Q: What does ML-HSE06 hybrid DFT give for N incorporated on the Se sublattice (N_Se) in monoclinic YSbSe3 in P21/m (remark: further charges may be stable)?
A: The acceptor level (0/−) below Ec is 1.32 eV.

Task: estimate the ML-HSE06 hybrid DFT result for a Li self-interstitial (Li_i) in monoclinic LiAgF4 in P21/c (remark: further charges may be stable).
Answer: acceptor level (0/−) below Ec 0.08 eV

Task: estimate the ML-r²SCAN+rVV10 with HSE06 band edges result for Li incorporated on the Mg sublattice (Li_Mg) in monoclinic Mg3Se2S in Cc (remark: further charges may be stable).
Answer: acceptor level (0/−) below Ec 2.79 eV

Task: estimate the ML-HSE06 hybrid DFT result for the Sr vacancy (V_Sr) in trigonal SrO2 (strontium dioxide) in P-3m1 (remark: further charges may be stable).
Answer: acceptor level (0/−) below Ec 3.84 eV

Task: estimate the ML-r²SCAN+rVV10 with HSE06 band edges result for N on S's site in PtS2 in R-3m (remark: further charges may be stable).
Answer: acceptor level (0/−) below Ec 0.46 eV

Task: estimate the ML-r²SCAN+rVV10 with HSE06 band edges result for O incorporated on the S sublattice (O_S) in argyrodite-type Ag7TaS6 in Pc (remark: further charges may be stable).
Answer: acceptor level (0/−) below Ec 0.01 eV

Q: What does ML-HSE06 hybrid DFT give for a Si self-interstitial (Si_i) in trigonal Al2SiF2 in P-3m1 (remark: further charges may be stable)?
A: The acceptor level (0/−) below Ec is 0.41 eV.

Q: What does ML-HSE06 hybrid DFT give for interstitial O in Y6SeO12 in R-3 (remark: further charges may be stable)?
A: The acceptor level (0/−) below Ec is 1.85 eV.

Task: estimate the ML-r²SCAN with HSE06 band edges result for K incorporated on the Ba sublattice (K_Ba) in orthorhombic Ba2Ge in Pnma (remark: further charges may be stable).
Answer: acceptor level (0/−) below Ec 0.28 eV

Task: estimate the ML-HSE06 hybrid DFT result for Sn vacancy in Ag3SnP7 in P21/m (remark: further charges may be stable).
Answer: acceptor level (0/−) below Ec 0.74 eV

Q: What does ML-HSE06 hybrid DFT give for I incorporated on the Te sublattice (I_Te) in tetragonal BeAlTe2 in I-42d (remark: further charges may be stable)?
A: The acceptor level (0/−) below Ec is 0.19 eV.

Task: estimate the ML-DD-RSH-CAM result for Zn incorporated on the C sublattice (Zn_C) in cubic Sc4C3 in I-43d (remark: further charges may be stable).
Answer: acceptor level (0/−) below Ec 0.65 eV

Q: What does ML-DD-RSH-CAM give for Li incorporated on the Ca sublattice (Li_Ca) in monoclinic Ca2V2O7 (calcium pyrovanadate) in C2/m (remark: further charges may be stable)?
A: The acceptor level (0/−) below Ec is 4.25 eV.

Task: estimate the ML-HSE06 hybrid DFT result for interstitial H (H_i) in tetragonal Cu2MoS4 (copper(I) tetrathiomolybdate) in I-42m (remark: further charges may be stable).
Answer: acceptor level (0/−) below Ec 0.09 eV

Q: What does ML-r²SCAN with HSE06 band edges give for Cl on O's site in B6O in R-3m (remark: further charges may be stable)?
A: The acceptor level (0/−) below Ec is 0.04 eV.

Task: estimate the ML-DD-RSH-CAM result for the O vacancy (V_O) in monoclinic Bi2CdTiO6 in P21/c (remark: further charges may be stable).
Answer: acceptor level (0/−) below Ec 0.77 eV

Task: estimate the ML-DD-RSH-CAM result for Sr on Ba's site in BaGeO3 in Pnma (remark: further charges may be stable).
Answer: acceptor level (0/−) below Ec 0.57 eV

Q: What does ML-r²SCAN with HSE06 band edges give for N incorporated on the O sublattice (N_O) in monoclinic Bi14O16(SeO4)5 in C2 (remark: further charges may be stable)?
A: The acceptor level (0/−) below Ec is 2.60 eV.

Task: estimate the ML-HSE06 hybrid DFT result for technetium incorporated on the zinc sublattice in AsSbSnZn in Cc (remark: further charges may be stable).
Answer: acceptor level (0/−) below Ec 0.01 eV

Task: estimate the ML-HSE06 hybrid DFT result for the Rh vacancy (V_Rh) in rhombohedral LiRhO2 in R-3m (remark: further charges may be stable).
Answer: acceptor level (0/−) below Ec 2.14 eV

Q: What does ML-DD-RSH-CAM give for P on S's site in Cu3NbSe2S2 in Cmm2 (remark: further charges may be stable)?
A: The acceptor level (0/−) below Ec is 1.69 eV.

Q: What does ML-r²SCAN with HSE06 band edges give for the Br vacancy (V_Br) in monoclinic As3O4Br in P21/c (remark: further charges may be stable)?
A: The acceptor level (0/−) below Ec is 1.37 eV.

Task: estimate the ML-HSE06 hybrid DFT result for P incorporated on the Se sublattice (P_Se) in monoclinic Sc2Se3 (scandium sesquiselenide) in C2/m (remark: further charges may be stable).
Answer: acceptor level (0/−) below Ec 1.08 eV

Q: What does ML-HSE06 hybrid DFT give for Bi incorporated on the Ge sublattice (Bi_Ge) in tetragonal ordered CaGe0.5Si0.5N2 in I-4 (remark: further charges may be stable)?
A: The acceptor level (0/−) below Ec is 2.21 eV.

Q: What does ML-HSE06 hybrid DFT give for O on Mg's site in AgMgPO4 in Pna21 (remark: further charges may be stable)?
A: The acceptor level (0/−) below Ec is 2.38 eV.

Task: estimate the ML-HSE06 hybrid DFT result for N incorporated on the O sublattice (N_O) in tetragonal BaSr4Au2O8 in I4/mmm (remark: further charges may be stable).
Answer: acceptor level (0/−) below Ec 0.73 eV

Task: estimate the ML-DD-RSH-CAM result for W incorporated on the Ta sublattice (W_Ta) in monoclinic Sr2TaN3 in C2/c (remark: further charges may be stable).
Answer: acceptor level (0/−) below Ec 0.52 eV

Q: What does ML-r²SCAN with HSE06 band edges give for a Nb-on-Pr antisite defect (Nb_Pr) in monoclinic praseodymium orthoniobate (remark: further charges may be stable; 4f levels left out)?
A: The acceptor level (0/−) below Ec is 0.75 eV.

Task: estimate the ML-r²SCAN with HSE06 band edges result for S incorporated on the F sublattice (S_F) in orthorhombic Ag2Ta2O3F6 in P212121 (remark: further charges may be stable).
Answer: acceptor level (0/−) below Ec 2.78 eV

Q: What does ML-r²SCAN+rVV10 with HSE06 band edges give for O on P's site in SiP in Cmc21 (remark: further charges may be stable)?
A: The acceptor level (0/−) below Ec is 0.95 eV.

Task: estimate the ML-r²SCAN with HSE06 band edges result for Fe incorporated on the Mo sublattice (Fe_Mo) in orthorhombic Ga2Mo3O12 (gallium(III) molybdate) in Pbcn (remark: further charges may be stable).
Answer: acceptor level (0/−) below Ec 2.98 eV

Q: What does ML-HSE06 hybrid DFT give for an Al-on-Te antisite defect (Al_Te) in monoclinic Na3AlTe3 in C2/m (remark: further charges may be stable)?
A: The acceptor level (0/−) below Ec is 1.02 eV.